Sn$_{3}$Ga$_{2}$Al$_{7}$ in Cmmm / ML-r2SCAN / lowest plasmon energy 14.6 eV
Al$_{6}$Zn$_{4}$Ga$_{2}$Pt$_{5}$ in P4/mmm / ML-r2SCAN / stiffness coefficient c$_{11}$ 187 GPa
Sr$_{3}$Cd$_{3}$Sn$_{10}$Au$_{2}$Se$_{14}$ in P3m1, at a temperature of 300 K / ML-r2SCAN+rVV10 / median τ$_{ph}$ (heat carriers) 3.50 ps
BeGa2Se4 in I-4 / ML-r2SCAN / predicted smallest direct gap 2.38 eV
Yb(SeO$_{3}$)Cl in Pnma / ML-r2SCAN shifted to the HSE06 gap / refractive index n (λ = 589 nm) 1.76
Ca$_{2}$InBiP in P2$_{1}$/m, (10$\bar{1}$) surface / ML-r2SCAN+rVV10 / directionally averaged tensile surface stress 0.47 N/m
Cu$_{5}$InTe$_{2}$ in I4/mmm / ML-r2SCAN+rVV10 / absorption cross section per unit volume of a small sphere in water from 400 to 700 nm 18.0 μm²/μm³
BaNa4La3InC2O12 in R-3m / ML-r2SCAN / energy separation between the two highest valence bands 0.149 eV
Li$_{8}$La$_{3}$In$_{7}$Fe$_{2}$O$_{22}$ in Cm / ML-r2SCAN with spin–orbit coupling / linear-in-k valence-band spin-splitting parameter 0.0420 eV Å
NaNd(CO$_{3}$)$_{2}$ in Pmc2$_{1}$ / ML-r2SCAN+rVV10 shifted to the HSE06 gap / reciprocal dispersive power 59.1
Mg$_{15}$Zn$_{10}$Cu$_{2}$Sn$_{3}$Rh in P4/mmm / ML-r2SCAN / stiffness coefficient c$_{66}$ 35.7 GPa
In$_{3}$AlSb$_{4}$ in I$\bar{4}$2m / ML-r2SCAN / predicted smallest direct gap 0.56 eV
SrDy$_{2}$SeO$_{4}$ in P3m1 / ML-r2SCAN (remark: 4f levels left out) / predicted volume deformation potential of the band gap a$_{V}$ -1.75 eV
La$_{4}$AgBa$_{3}$ in Pm / ML-r2SCAN / absorption cross section per unit volume of a small sphere in water from 400 to 700 nm 25.9 μm²/μm³
Co(0001)–ZnF$_{2}$(110) interface / ML-r2SCAN+rVV10 (remark: this method failed a lab check) / work of adhesion W$_{ad}$ (at most 2γ_metal) 0.80 J/m²
BiY$_{2}$GaS$_{6}$ in P2$_{1}$/m / ML-r2SCAN+rVV10 and r2SCAN / total integrated IR intensity 4896 km/mol
BiSe$_{2}$ in P2$_{1}$/c / ML-r2SCAN shifted to the HSE06 gap / refractive index n (λ = 589 nm) 4.81
Mo$_{9}$Ga$_{2}$In in P4/mmm / ML-r2SCAN / color coordinate L* 81.6
YCu$_{6}$Ga$_{5}$ in P1 / ML-r2SCAN / imaginary permittivity ε″ at 633 nm 26.0
TiMn$_{2}$B$_{2}$ in I4/mmm / ML-r2SCAN / imaginary part of the dielectric constant due to interband transitions at 0.5 eV 49
BaMg$_{9}$Pt$_{2}$ in I4$_{1}$/amd / ML-r2SCAN / E$_{coh}$ 2.76 eV/atom
Cs$_{2}$Cu(SO$_{4}$)$_{2}$·6H$_{2}$O Tutton's salt / ML-r2SCAN+U / stiffness coefficient c$_{44}$ 10.3 GPa
CaCuGa$_{2}$Te$_{4}$ in P$\bar{4}$2m / ML-r2SCAN / E 24.7 GPa
Rb$_{2}$Ba$_{6}$Sb$_{2}$O$_{9}$(PO$_{4}$)$_{2}$ in P$\bar{3}$m1 / ML-r2SCAN / stiffness coefficient c$_{13}$ 42 GPa
Nb$_{3}$Ru$_{3}$In$_{2}$Si in P31m / ML-r2SCAN / real part of the dielectric function at 633 nm 15.9
Zr$_{2}$Zn$_{5}$In$_{2}$Co$_{2}$Si$_{4}$ in Cm / ML-r2SCAN / mean imaginary part of the interband dielectric function from 800 to 2500 nm 29.4
Cs$_{2}$LiRhCl$_{6}$ in P$\bar{3}$m1 / ML-r2SCAN+rVV10 / energy of the next conduction band above the lowest one 0.12 eV
Ca$_{3}$Ir$_{2}$Bi$_{4}$ in C2/m / ML-r2SCAN / localized surface plasmon resonance quality factor −ε$_{1}$/ε$_{2}$ at 633 nm 0.06
Na2Cu5Si4O14 in P-1 / ML-HSE06 / reflectivity below the band gap 0.073
La$_{2}$Mg$_{9}$InNi$_{2}$Rh in Pm$\bar{3}$m / ML-r2SCAN / total DOS at the Fermi energy 0.469 per eV per atom
BaEuZn$_{2}$Br$_{2}$F$_{6}$ in I$\bar{4}$ / ML-r2SCAN / maximum longitudinal piezoelectric coefficient e$_{33}$* 0.24 C/m2
Y$_{2}$(SeO$_{3}$)$_{3}$ in P6$_{3}$/m / ML-r2SCAN shifted to the HSE06 gap with spin–orbit coupling / refractive index n (λ = 589 nm) 1.76